Machine-learning estimates, not calculations

fcc Co(111) on a tetragonal TaP(103) substrate / ML-r²SCAN+rVV10 / interfacial work of separation: 3.76 J/m²
cubic AlP(100) on a hexagonal MoSe2(0001) substrate / ML-r²SCAN+rVV10 / interfacial work of separation: 0.34 J/m²
cubic ZrRh3(110) on a tetragonal Rb2HgO2(001) substrate / ML-r²SCAN+rVV10 (remark: this method failed a lab check: work of separation) / interfacial work of separation: 0.41 J/m²
tetragonal Nb5Te4(100) on an orthorhombic CaAg(111) substrate / ML-r²SCAN+rVV10 / interfacial work of separation: 0.76 J/m²
orthorhombic Cu2SnTe3(121) on a zinc-blende ZnTe(110) substrate / ML-r²SCAN+rVV10 (remark: this method failed a lab check: work of separation) / interfacial work of separation: 0.43 J/m²
trigonal Ti2O(01-11) on a body-centered tetragonal In(001) substrate / ML-r²SCAN+rVV10 / interfacial work of separation: 2.02 J/m²
I4/mmm In(101) on I-42m Cu2ZnSiTe4(001) / ML-r²SCAN+rVV10 (remark: this method failed a lab check: work of separation) / interfacial work of separation: 0.69 J/m²
tetragonal Ba2Nb5O9(001) on a trigonal PtS2(0001) substrate / ML-r²SCAN+rVV10 (remark: this method failed a lab check: work of separation) / interfacial work of separation: 1.3 J/m²
tetragonal CuAu(110) on a hexagonal Cd(0001) substrate / ML-r²SCAN+rVV10 / interfacial work of separation: 2.03 J/m²
loellingite FeAs2(010) on a tetragonal K2HgO2(110) substrate / ML-r²SCAN+rVV10 / interfacial work of separation: 0.42 J/m²
rock-salt TbAs(100) on a fcc Co(100) substrate / ML-r²SCAN+rVV10 / interfacial work of separation: 2.48 J/m²
hexagonal VB2(10-12) on a half-Heusler TaRuSb(110) substrate / ML-r²SCAN+rVV10 (remark: this method failed a lab check: work of separation) / interfacial work of separation: 3.9 J/m²
Cmcm BaPd(010) on P-6m2 MoC(11-20) / ML-r²SCAN+rVV10 / interfacial work of separation: 1.41 J/m²
cubic CsHgF3(100) on a tetragonal BaHI(001) substrate / ML-r²SCAN+rVV10 / interfacial work of separation: 0.78 J/m²
cubic SrS(100) on a hexagonal SrAgP(10-14) substrate / ML-r²SCAN+rVV10 / interfacial work of separation: 0.69 J/m²
R-3m HgIn(01-12) on I-42d SiO2(100) / ML-r²SCAN+rVV10 (remark: this method failed a lab check: work of separation) / interfacial work of separation: 1.43 J/m²
Pm-3n V3Ge(110) on P4/mmm FePd(101) / ML-r²SCAN+rVV10 / interfacial work of separation: 3.98 J/m²
P21/c Co2Al9(101) on Fd-3m NdMg2(111) / ML-r²SCAN+rVV10 / interfacial work of separation: 2.74 J/m²
hexagonal LaSeF(10-12) on a cubic ZrO2(111) substrate / ML-r²SCAN+rVV10 / interfacial work of separation: 1 J/m²
CoAl(110) deposited on rhombohedral oxyfluoride-type YOF(0001) / ML-r²SCAN+rVV10 (remark: this method failed a lab check: a work of adhesion's change between two substrates) / interfacial work of separation: 0.38 J/m²
Pd(111) deposited on Sr-terminated orthorhombic perovskite-type SrZrO3(010) / ML-r²SCAN+rVV10 (remark: this method failed a lab check: a work of adhesion's change between two substrates) / interfacial work of separation: 1.21 J/m²
tetragonal WSi2(001) on a cubic BP(110) substrate / ML-r²SCAN+rVV10 (remark: this method failed a lab check: work of separation) / interfacial work of separation: 2.4 J/m²
Pm-3n Nb3Pt(111) on Pmc21 AlGaN2(100) [wurtzite (11-20)] / ML-r²SCAN+rVV10 (remark: this method failed a lab check: work of separation) / interfacial work of separation: 3.33 J/m²
rhombohedral PdCoO2(01-15) on a fcc Al(100) substrate / ML-r²SCAN+rVV10 / interfacial work of separation: 3.83 J/m²
orthorhombic AuSn4(001) on a cubic BaF2(111) substrate / ML-r²SCAN+rVV10 (remark: this method failed a lab check: work of separation) / interfacial work of separation: 0.27 J/m²
I-42d ZnGeP2(110) on Fm-3m Rb2S(110) / ML-r²SCAN+rVV10 / interfacial work of separation: 0.75 J/m²
antifluorite Rh2P(111) on an α-Ti2Se(010) substrate / ML-r²SCAN+rVV10 / interfacial work of separation: 3.01 J/m²
Cr(110) deposited on β-YF3-type YF3(010) / ML-r²SCAN+rVV10 (remark: this method failed a lab check: a work of adhesion's change between two substrates) / interfacial work of separation: 0.77 J/m²
cubic YSe(100) on an orthorhombic RuB2(110) substrate / ML-r²SCAN+rVV10 / interfacial work of separation: 1.99 J/m²
Fm-3m SrF2(110) on P-4m2 Si3Ge(110) [diamond structure (100)] / ML-r²SCAN+rVV10 / interfacial work of separation: 0.72 J/m²
trigonal V6C5(0001) on a fcc Au(111) substrate / ML-r²SCAN+rVV10 / interfacial work of separation: 3.06 J/m²
cubic FeNi3(111) on a hexagonal Be(0001) substrate / ML-r²SCAN+rVV10 / interfacial work of separation: 4.49 J/m²